Rough figures, taken from calculations and perturbed at random.

For the valence-band offset (first layer minus the second layer) of the Al0.25Ga0.75As0.9375P0.0625/GaP0.6875As0.3125 interface (substrate: GaAs(001)), approximate HSE06 with spin–orbit coupling yields about -0.08 eV.
In this work, the valence-band offset (first layer minus the second layer) for the ZnTe0.3125Se0.6875/Zn0.4375Mg0.5625S0.1875Se0.8125 interface (substrate: GaAs(001)) at the approximate HSE06 with spin–orbit coupling level is about 0.76 eV.
In the approximate dielectric-dependent hybrid with spin–orbit coupling description of the β-Ga1.5Al0.5O3/β-AlGa0.75In0.25O3 interface (substrate: β-AlIn0.25Ga0.75O3(−201)) (remark: this method failed a lab check: barrier for holes), the valence-band offset (first layer minus the second layer) is 0.0 eV.
Going by approximate HSE06 with spin–orbit coupling, the valence-band offset (first layer minus the second layer) for the Ga0.4375Al0.5625N/Al0.6875In0.3125N interface (substrate: GaN(0001)) (remark: this method failed a lab check: barrier for holes) should be -0.66 eV.
Within the approximate HSE06 with spin–orbit coupling approximation, the valence-band offset (first layer minus the second layer) for the GaSb0.5625As0.4375/Al0.625Ga0.375As0.75Sb0.25 interface (substrate: InP(001)) takes the value about 0.5 eV.
Our approximate dielectric-dependent hybrid with spin–orbit coupling estimate of the valence-band offset (first layer minus the second layer) for the β-Ga1.25Al0.75O3/β-Ga1.75Al0.25O3 interface (substrate: β-Ga2O3(001)) (remark: this method failed a lab check: barrier for holes) is -0.1 eV.
The approximate HSE06 with spin–orbit coupling prediction for the valence-band offset (first layer minus the second layer) of the indium arsenide/In0.8125Al0.1875As0.6875P0.3125 interface (substrate: InAs(001)) is about -0.04 eV.
In approximate HSE06 with spin–orbit coupling, the valence-band offset (first layer minus the second layer) associated with the Ga0.375In0.625Sb/Al0.125In0.875Sb interface (substrate: InAs0.25Sb0.75(001)) (remark: a layer has next to no gap) is about -0.16 eV.
The table lists the approximate dielectric-dependent hybrid with spin–orbit coupling valence-band offset (first layer minus the second layer) for the lead zirconate/LaY0.5Al0.5O3 interface (substrate: LaAl0.5Y0.5O3(001)) as about 0.94 eV.
The value we adopt for the approximate HSE06 with spin–orbit coupling valence-band offset (first layer minus the second layer) of In0.3125Al0.6875As/Al0.9375Ga0.0625As0.6875Sb0.3125 on InP(001) is -0.33 eV.
The approximate HSE06 with spin–orbit coupling prediction for the valence-band offset (first layer minus the second layer) of the Cd0.4375Hg0.5625S/MgTe0.0625Se0.9375 interface (substrate: InP(001)) is about 0.27 eV.
Modelling AlAs0.375P0.125Sb0.5/GaAs0.4375Sb0.5625 on InP(110) with approximate HSE06 with spin–orbit coupling, one finds that the valence-band offset (first layer minus the second layer) is about -0.63 eV.
In this work, the valence-band offset (first layer minus the second layer) for In0.1875Al0.8125As0.0625P0.9375/In0.125Ga0.875As0.375P0.625 on GaAs0.375P0.625(001) at the approximate HSE06 with spin–orbit coupling level is about -0.83 eV.
For a system consisting of the Al0.5625In0.4375P/AlSb0.3125P0.6875 interface (substrate: In0.5625Al0.4375P(001)), the approximate HSE06 with spin–orbit coupling valence-band offset (first layer minus the second layer) is -0.5 eV.
